Estimates, from a fitted model

# ML-estimated band gap [electron volts]; ML-estimated enthalpy of formation [eV/atom]; ML-estimated thermal conductivity [W/m·K]; ML-estimated Debye temperature [K]; ML-estimated static relative permittivity
Na<sub>2</sub>Zn<sub>3</sub>Ge<sub>2</sub>S<sub>8</sub> | 3.18, -0.90, 1.64, 270, 8.5
SrLiYbF6 | 5.21, -4.01, 2.31, 370, 8.4
In<sub>0.99</sub>Cu<sub>0.01</sub>P | 1.36, -0.35, 35.5, 300, 12.8
CdMnSi<sub>2</sub>O<sub>6</sub> | 4.21, -2.61, 3.88, 490, 8.5
GaLaTe2 | 0.80, -1.25, 1.03, 210, 25.1
Tb<sub>0.06</sub>ZnDy<sub>1.94</sub>Ge<sub>4</sub>O<sub>12</sub> | 4.85, -2.52, 2.73, 420, 9.8
Bi<sub>2</sub>V<sub>6</sub>Li<sub>2</sub>Ba<sub>4</sub>O<sub>23</sub> | 2.64, -2.57, 1.20, 320, 16.2
Ag<sub>3</sub>NbSe<sub>4</sub> | 2.05, -0.45, 0.99, 160, 5.9
Cu0.4Cd0.6SnO3 | 2.51, -1.64, 5.1, 400, 12.8
Tl<sub>2</sub>Ge<sub>0.98</sub>Sb<sub>0.02</sub>Te<sub>3</sub> | 0.45, -0.24, 0.378, 110, 30.4
CoYb<sub>2</sub>S<sub>2</sub>O<sub>2</sub> | 1.97, -2.35, 2.97, 290, 15.9
La<sub>3</sub>Lu<sub>0.98</sub>Yb<sub>0.02</sub>Se<sub>6</sub> | 1.27, -2.19, 0.94, 230, 21.3
La<sub>0.1</sub>Bi<sub>0.9</sub>S<sub>2</sub> | 1.09, -0.42, 0.81, 200, 62
Yb<sub>2</sub>CuO<sub>4</sub> | 2.43, -2.85, 4.98, 360, 17.0
SmAgW<sub>2</sub>O<sub>8</sub> | 3.47, -2.37, 1.67, 300, 14.6
NaSe<sub>2</sub>O<sub>6</sub> | 4.14, -1.00, 2.42, 290, 7.6